Estimated by a model fitted to DFT

According to ML-predicted DFT-HSE06, fluorine on the carbon site neighboring gallium on the carbon site (F<sub>C</sub>–Ga<sub>C</sub>) in 4H-silicon carbide (remark: shallow levels aren't counted) has a trap level E<sub>t</sub> − E<sub>v</sub> (2+/1+) of 1.31 eV.